These calculated values have been blurred a little, so none is exact.

The ideal work of separation that approximate r2SCAN+rVV10 assigns to a TbTe(100)/ThP(100) stack is 0.7 J/m².
Turning to a pair made of Ge at the Al position and Ge at the Al position in α-alumina, the approximate HSE metastable trap depth Ec − Et (+1/0) amounts to about 3.4 eV.
Method: approximate r²SCAN; property: migration barrier for 3D percolation; structure: the B–vacancy pair moving on the Si sublattice in cobalt disilicide (CoSi2) (Fm-3m, fluorite-type); value: 1.38 eV.
The short answer is that the approximate HSE migration barrier for 3D percolation for Hf_i diffusion in yttrium oxide (Y2O3) (Ia-3, bixbyite, q=+4) (remark: r2SCAN's barrier changed by -0.49 eV from the smaller supercell to the larger, so it may not be converged in the cell's size; In r2SCAN a form with the displaced host atom further from the guest, or the host further rearranged, lies up to 0.4 eV below the lowest compact form) is about 1.21 eV.
The Ev(PtSTe) - Ev(WSSe) that approximate r2SCAN+rVV10 with HSE06 band edges assigns to WSSe on PtSTe (remark: this method failed a lab check: barrier for holes) is 0.2 eV.
The entry for the In–vacancy pair moving on the Mo sublattice in molybdenum (Mo) (Im-3m, bcc) records the approximate r²SCAN solute-vacancy binding energy (positive when binding is favorable) as 0.62 eV.
With exchange and correlation described by approximate r²SCAN, the work of separation with slabs frozen at the interface geometry for TiZn on top of a-ZrO2 (remark: a learned potential made the glass) is 3.1 J/m².
The p-SBH for a EuSi2/3C-SiC(100) Schottky junction (remark: this method failed its lab check), according to approximate r2SCAN with HSE06 band edges, is 2.35 eV.
For the ideal work of separation for a Li2Se(111)/Cd2GeAs4(100) stack, the approximate r2SCAN+rVV10 value is about 0.06 J/m².
The approximate HSE migration barrier for 3D percolation for the In–vacancy pair moving on the Ga sublattice in gallium phosphide (GaP) (F-43m, zinc-blende, q=-3) (remark: The r2SCAN search in 216 sites also met a path whose top is at only about 2.1 eV) is 3.11 eV.
The E_seg (relative to bulk InP) for Sc replacing Ga or In at the interface of In0.5Ga0.5As grown on InP(001) (at a coverage of 1.43 × 10¹⁴ atoms cm⁻²), according to approximate HSE, is 0.0 eV.
What does approximate HSE give for the segregation energy from bulk Ge of Pb in place of Ge at the interface of GaAs on Ge(001) (1.55×10¹⁴ per cm²)? about -0.14 eV.
For a pair made of F at the O position and the O vacancy in cubic scandium oxide, approximate HSE gives the trap level Et − Ev (0/−1) as about 5.33 eV.
At the approximate PBE0 level, the trap level Et − Ev (0/−1) for a pair made of Al at the Hf position and Mg at the Hf position in ordered Hf0.5Zr0.5O2 (Pc, ordered mixed crystal) (remark: the host may rearrange around Al_Hf–Mg_Hf(0); the host may rearrange around Al_Hf–Mg_Hf(-1)) is about 1.9 eV.
As for In0.0625Ga0.9375As0.6875Sb0.3125/In0.5Al0.5As on InP(001), the Ec(In0.5Al0.5As) - Ec(In0.0625Ga0.9375As0.6875Sb0.3125) with approximate HSE06 + SOC comes out at about 0.3 eV.
Evaluating the mean segregation energy ΔE_seg per point defect for the Si-doped W Σ3(112) GB (substitution at the open site) with approximate r²SCAN gives 0.0 eV.
For a system consisting of a pair made of F at the O position and the Si vacancy in sinoite (disilicon dinitride oxide) (remark: the host may rearrange around F_O–v_Si(0); the host may rearrange around F_O(0); v_Si can rearrange into a lower defect), the approximate HSE binding energy (neutral pair from neutral constituents, isolated defects minus complex) is about 5.77 eV.
